Output of a DFT surrogate for materials that may not exist.

Task: estimate the ML-HSE result for LaInSe2 (Fd-3m).
Answer: birefringence 0.000

Task: estimate the ML-r2SCAN+U result for C2V3O8 (P-1, No. 2).
Answer: estimated least direct gap slope with log volume 0.90 eV

Task: estimate the ML-r2SCAN+rVV10 result for amorphous In62Si24Sn14 oxide (remark: a learned potential made the glass).
Answer: mean coordination of the cations 5.28

Q: What does ML-r2SCAN with HSE06 band edges give for Ga(i) in BeGa2O4 (P4_122, No. 91) (growth conditions giving the lowest defect formation energy) (remark: further charges may be stable)?
A: The formation energy with Fermi level at valence band top (charge +1) is 1.94 eV.

Task: estimate the ML-r2SCAN+rVV10 result for NiSnTe4 (I4_1/a, No. 88).
Answer: elastic constant (C12) 35 GPa

Task: estimate the ML-r2SCAN+U result for TmCrTeO6 (P-31c, No. 163).
Answer: Young's modulus 223 GPa

Q: What does ML-r²SCAN give for Na5Ho4Si4O16F (I-4, No. 82) (remark: 4f levels left out)?
A: The estimated least direct gap is 5.68 eV.

Q: What does ML-r²SCAN give for RbNb6S8 (P-6, No. 174)?
A: The Young's modulus is 160 GPa.